These calculated values have been blurred a little, so none is exact

## β-Si3N4 (P63/m), H interstitial as a nearest neighbour of Mg at a site normally held by Si
approximate HSE06 results
transition level above valence band (-1/-3): 4.91 eV

## HfZrO4 (Pc), nearest-neighbor pair of a Ta atom occupying a Hf site and La on the Zr site, an ordered alloy
approximate HSE06 results
remark: some electrons of La_Zr–Ta_Hf(-4) may be the host's own
transition level above valence band (-1/-4): 5.16 eV

## zinc-blende CdTe (F-43m), complex of the Cd vacancy and Ag at a site normally held by Cd at nearest-neighbour separation
approximate HSE06 results
remark: Ag_Cd–v_Cd can rearrange into a lower defect
transition level above valence band (-1/-2): 0.94 eV

## ZB InP, Zn substituting for In as a nearest neighbour of Be on the In sublattice
approximate HSE06 results
remark: the host may rearrange around Be_In–Zn_In(0)
0/-2 thermodynamic level (from VBM): 0.6 eV

## α-Al2O3, nearest-neighbour configuration of Ga at a site normally held by Al and a vacancy on the Al sublattice
approximate HSE06 results
remark: Ga_Al–v_Al can rearrange into a lower defect
transition level above valence band (-1/-2): 2.04 eV

## wurtzite GaN, Ge on Ga's site next to Mn on Ga's site
approximate HSE06 results
transition level above valence band (+1/0): 0.88 eV

## HfO2 (Pca21), Ti on Hf's site next to interstitial H
approximate HSE06 results
(+2/+1) level measured from the valence band maximum: 0.58 eV

## rutile GeO2, Ga substituting for Ge and a single Ga atom replacing Ge side by side
approximate HSE06 results
energy of the -1/-2 transition above the valence band top: 0.55 eV

## HfSiO4 (I41/amd), vacancy on the O site paired with the Si vacancy
approximate HSE06 results
remark: v_O–v_Si can rearrange into a lower defect
location of ε(-2/-3) above the valence band edge: 6.08 eV

## beta-Ga2O3, N on O's site next to Zr on Ga's site
approximate HSE06 results
+2/+1 level relative to the VBM: 1.41 eV

## zincite (ZnO), Ag on Zn's site next to Mg on Zn's site
approximate HSE06 results
thermodynamic 0/-1 level above the valence band: 0.83 eV

## monoclinic ZrO2 (P21/c), Si-on-Zr substitution immediately neighbouring a single C atom replacing O
approximate HSE06 results
remark: the host may rearrange around C_O–Si_Zr(+6); C_O–Si_Zr(+6) may not be converged
+6/+4 level, VBM-referenced: 2.35 eV

## silicon, interstitial C
approximate HSE06 results
+1/0 charge-state transition energy above the VBM: 0.47 eV

## α-quartz SiO2, nearest-neighbour pair of one S atom in place of a host O atom and S substituting for O
approximate HSE06 results
ε(+2/+1) referenced to the valence band edge: 1.64 eV

## C (Fd-3m), complex of substitutional P on the C sublattice and S replacing a C atom
approximate HSE06 results
E(-1/-2) − E_VBM: 5.33 eV

## 4H-SiC, vacancy on the carbon site
approximate HSE06 results
ε(-1/-2) above the valence band maximum: 2.79 eV